According to ML-r2SCAN with hybrid band edges, amorphous Ba2In2O5 on GaN (remark: a learned potential made the glass; this method failed a lab check) has an electron barrier of -0.13 eV.

At the ML-r²SCAN level, La2FeSi4 in P4/mmm shows a resistivity at 300 K of 84 μΩ cm.